Estimates, from a fitted model

Columns: ML-estimated static dielectric constant; ML-estimated ΔH_f [eV atom⁻¹]; ML-estimated volume per atom [Å³]
LiC2Br9 4.85 -0.26 29.3
CaTiS3 78 -1.80 20.1
CaLa0.75Sm0.25GaO4 20.4 -3.18 13.57
Zn0.7Sr0.3O 12.7 -2.18 13.09
Fe1.7Cr0.3O3 19.8 -1.81 10.12
Y4Hf9Sn3O30 20.7 -3.50 12.33
KDy2Br7 7.4 -2.14 33.6
SrBrCl 8.2 -2.71 28.6